# Approximate values from a learned model for known or invented materials (not first-principles results)

an ML model of a dielectric-dependent hybrid+SOC gives the KTa₀.₇₅Nb₀.₂₅O₃–Sr₀.₅Pb₀.₅HfO₃ heterointerface on a (001) SrZr₀.₅Hf₀.₅O₃ substrate (remark: this method failed a lab check) a ΔE_v (first layer relative to the second layer) of -0.62 eV.
an ML model of a dielectric-dependent hybrid+SOC gives the β-Al₀.₂₅In₀.₅Ga₁.₂₅O₃–β-Al₀.₇₅In₀.₅Ga₀.₇₅O₃ heterointerface on a (010) β-AlGaO₃ substrate (remark: this method failed a lab check) a ΔE_v (first layer relative to the second layer) of 0.11 eV.
an ML model of a dielectric-dependent hybrid+SOC predicts that the Sr₀.₅Ca₀.₅HfO₃–K₀.₅Ag₀.₅SbO₃ heterointerface on a (001) SrTiO₃ substrate (remark: this method failed a lab check) has a ΔE_v (first layer relative to the second layer) of -0.76 eV.
an ML model of a dielectric-dependent hybrid+SOC predicts that the β-(Al₀.₃₇₅Ga₀.₆₂₅)₂O₃–β-Al₀.₇₅In₀.₂₅GaO₃ heterointerface on a (010) β-Al₀.₅In₀.₂₅Ga₁.₂₅O₃ substrate (remark: this method failed a lab check) has a ΔE_v (first layer relative to the second layer) of 0.01 eV.
an ML model of a dielectric-dependent hybrid+SOC predicts that the SrGeO₃–LaIn₀.₅Lu₀.₅O₃ heterointerface on a (001) KTaO₃ substrate (remark: this method failed a lab check) has a ΔE_v (first layer relative to the second layer) of -0.26 eV.
an ML model of a dielectric-dependent hybrid+SOC gives the PbSnO₃–KNbO₃ heterointerface on a (001) Ba₀.₅Sr₀.₅TiO₃ substrate (remark: this method failed a lab check) a ΔE_v (first layer relative to the second layer) of 0.46 eV.
an ML model of a dielectric-dependent hybrid+SOC gives β-In0.25Ga1.75O3/β-In0.5Ga1.5O3 on β-Ga2O3(−201) (remark: this method failed a lab check) a ΔE_v (first layer relative to the second layer) of -0.19 eV.
an ML model of a dielectric-dependent hybrid+SOC gives the β-Al₁.₅In₀.₂₅Ga₀.₂₅O₃–β-Al₀.₅In₀.₅GaO₃ heterointerface on a (001) β-Al₁.₂₅Ga₀.₇₅O₃ substrate (remark: this method failed a lab check) a ΔE_v (first layer relative to the second layer) of -0.57 eV.
an ML model of a dielectric-dependent hybrid+SOC predicts that the KNbO₃–PbSn₀.₇₅Ti₀.₂₅O₃ heterointerface on a (001) NdScO₃ substrate (remark: this method failed a lab check) has a ΔE_v (first layer relative to the second layer) of -0.51 eV.
an ML model of a dielectric-dependent hybrid+SOC predicts that the Ba₀.₅Pb₀.₅TiO₃–CaTiO₃ heterointerface on a (001) SrTiO₃ substrate (remark: this method failed a lab check) has a ΔE_v (first layer relative to the second layer) of 1.05 eV.
an ML model of a dielectric-dependent hybrid+SOC gives the Sr₀.₅Pb₀.₅HfO₃–KNbO₃ heterointerface on a (001) PbZr₀.₇₅Ti₀.₂₅O₃ substrate (remark: this method failed a lab check) a ΔE_v (first layer relative to the second layer) of 0.61 eV.
an ML model of a dielectric-dependent hybrid+SOC gives the PbZr₀.₇₅Sn₀.₂₅O₃–Ba₀.₅Pb₀.₅SnO₃ heterointerface on a (001) PrScO₃ substrate (remark: this method failed a lab check) a ΔE_v (first layer relative to the second layer) of 0.75 eV.
an ML model of a dielectric-dependent hybrid+SOC gives BaHf0.75Ti0.25O3/SrHf0.25Sn0.75O3 on Ba0.5Pb0.5Hf0.25Sn0.75O3(001) (remark: this method failed a lab check) a ΔE_v (first layer relative to the second layer) of 0.40 eV.
an ML model of a dielectric-dependent hybrid+SOC predicts that the β-Al₀.₂₅In₀.₂₅Ga₁.₅O₃–β-(Al₀.₂₅Ga₀.₇₅)₂O₃ heterointerface on a (010) β-Al₁.₂₅In₀.₅Ga₀.₂₅O₃ substrate (remark: this method failed a lab check) has a ΔE_v (first layer relative to the second layer) of -0.07 eV.
an ML model of a dielectric-dependent hybrid+SOC predicts that the SrHf₀.₅Sn₀.₅O₃–Ba₀.₅Pb₀.₅ZrO₃ heterointerface on a (001) SrZr₀.₅Sn₀.₅O₃ substrate (remark: this method failed a lab check) has a ΔE_v (first layer relative to the second layer) of -1.18 eV.
an ML model of a dielectric-dependent hybrid+SOC gives the Ba₀.₅Sr₀.₅Hf₀.₅Sn₀.₅O₃–SrHf₀.₅Ti₀.₅O₃ heterointerface on a (001) PrScO₃ substrate (remark: this method failed a lab check) a ΔE_v (first layer relative to the second layer) of -0.45 eV.
an ML model of a dielectric-dependent hybrid+SOC predicts that LaScO3/NaSbO3 on CaTiO3(001) (remark: this method failed a lab check) has a ΔE_v (first layer relative to the second layer) of 1.12 eV.
an ML model of a dielectric-dependent hybrid+SOC gives BaZrO3/PbHfO3 on PrScO3(001) (remark: this method failed a lab check) a ΔE_v (first layer relative to the second layer) of -1.15 eV.
an ML model of a dielectric-dependent hybrid+SOC predicts that the NaTa₀.₂₅Nb₀.₇₅O₃–LaAl₀.₅Sc₀.₅O₃ heterointerface on a (001) YIn₀.₇₅Lu₀.₂₅O₃ substrate (remark: this method failed a lab check) has a ΔE_v (first layer relative to the second layer) of 0.21 eV.
an ML model of a dielectric-dependent hybrid+SOC predicts that β-Al1.5In0.5O3/β-Al0.5In0.5GaO3 on β-Al1.25In0.5Ga0.25O3(001) (remark: this method failed a lab check) has a ΔE_v (first layer relative to the second layer) of -0.50 eV.
an ML model of a dielectric-dependent hybrid+SOC gives the CaSn₀.₇₅Ti₀.₂₅O₃–LaGa₀.₇₅Sc₀.₂₅O₃ heterointerface on a (001) SrHf₀.₇₅Ti₀.₂₅O₃ substrate (remark: this method failed a lab check) a ΔE_v (first layer relative to the second layer) of -0.43 eV.
an ML model of a dielectric-dependent hybrid+SOC gives the SrSnO₃–YScO₃ heterointerface on a (001) Ba₀.₅Sr₀.₅Zr₀.₇₅Sn₀.₂₅O₃ substrate (remark: this method failed a lab check) a ΔE_v (first layer relative to the second layer) of -0.71 eV.
an ML model of a dielectric-dependent hybrid+SOC gives the β-Al₀.₇₅In₀.₂₅GaO₃–β-(Al₀.₇₅In₀.₂₅)₂O₃ heterointerface on a (001) β-Ga₂O₃ substrate (remark: this method failed a lab check) a ΔE_v (first layer relative to the second layer) of 0.23 eV.
an ML model of a dielectric-dependent hybrid+SOC predicts that β-Al0.75In0.25GaO3/β-Al1.5Ga0.5O3 on β-Ga2O3(010) (remark: this method failed a lab check) has a ΔE_v (first layer relative to the second layer) of 0.15 eV.